A fitted model's guesses for known or invented materials.

Crystal	Theory	Remark	Result
interface of In0.1875Al0.8125As0.8125Sb0.1875 with Al0.875Ga0.125As0.75Sb0.25, (001) orientation, at the in-plane lattice constant of In0.6875Al0.3125P	ML-HSE06 + spin-orbit coupling	this method failed a lab check	VBO (In0.1875Al0.8125As0.8125Sb0.1875 − Al0.875Ga0.125As0.75Sb0.25) 0.00 eV
interface of Si0.5625Ge0.4375 with In0.0625Al0.75Ga0.1875As0.8125P0.1875, (001) orientation, at the in-plane lattice constant of ZnSe	ML-HSE06 + spin-orbit coupling	this method failed a lab check	VBO (Si0.5625Ge0.4375 − In0.0625Al0.75Ga0.1875As0.8125P0.1875) 0.67 eV
interface of In0.5Ga0.5As0.9375Sb0.0625 with Al0.125Ga0.875Sb, (001) orientation, at the in-plane lattice constant of GaAs	ML-HSE06 + spin-orbit coupling	this method failed a lab check	VBO (In0.5Ga0.5As0.9375Sb0.0625 − Al0.125Ga0.875Sb) -0.78 eV
Si0.90625Sn0.09375/AlAs0.1875P0.8125 on Si0.75Ge0.25(001)	ML-HSE06 + spin-orbit coupling	this method failed a lab check	VBO (Si0.90625Sn0.09375 − AlAs0.1875P0.8125) 0.92 eV
Al0.0625Ga0.9375As0.4375Sb0.5625/InAs0.25P0.75 on Ge(110)	ML-HSE06 + spin-orbit coupling	this method failed a lab check	VBO (Al0.0625Ga0.9375As0.4375Sb0.5625 − InAs0.25P0.75) 0.74 eV
interface of Al0.5Ga0.5As with In0.125Al0.875As0.6875Sb0.3125, (001) orientation, at the in-plane lattice constant of AlAs0.125Sb0.875	ML-HSE06 + spin-orbit coupling	this method failed a lab check	VBO (Al0.5Ga0.5As − In0.125Al0.875As0.6875Sb0.3125) 0.07 eV
interface of Al0.125Ga0.875P with GaAs0.125P0.875, (001) orientation, at the in-plane lattice constant of Al0.5Ga0.5P	ML-HSE06 + spin-orbit coupling	this method failed a lab check	VBO (Al0.125Ga0.875P − GaAs0.125P0.875) -0.17 eV
interface of Hg0.0625Zn0.9375Se with Ge, (110) orientation, at the in-plane lattice constant of GaAs	ML-HSE06 + spin-orbit coupling	this method failed a lab check	VBO (Hg0.0625Zn0.9375Se − Ge) -1.40 eV
In0.75Al0.25As/In0.875Al0.0625Ga0.0625P on In0.375Ga0.625As(001)	ML-HSE06 + spin-orbit coupling	this method failed a lab check	VBO (In0.75Al0.25As − In0.875Al0.0625Ga0.0625P) 0.47 eV
interface of In0.9375Al0.0625As0.875Sb0.125 with Zn0.125Cd0.875S0.75Te0.25, (001) orientation, at the in-plane lattice constant of InP	ML-HSE06 + spin-orbit coupling	this method failed a lab check	VBO (In0.9375Al0.0625As0.875Sb0.125 − Zn0.125Cd0.875S0.75Te0.25) 0.92 eV
interface of Zn0.5Mg0.5S0.5Se0.25Te0.25 with In0.25Ga0.75P, (001) orientation, at the in-plane lattice constant of GaAs	ML-HSE06 + spin-orbit coupling	this method failed a lab check	VBO (Zn0.5Mg0.5S0.5Se0.25Te0.25 − In0.25Ga0.75P) -0.47 eV
interface of In0.75Ga0.25As0.75Sb0.25 with In0.6875Ga0.3125As0.5P0.5, (001) orientation, at the in-plane lattice constant of InP	ML-HSE06 + spin-orbit coupling	this method failed a lab check	VBO (In0.75Ga0.25As0.75Sb0.25 − In0.6875Ga0.3125As0.5P0.5) 0.58 eV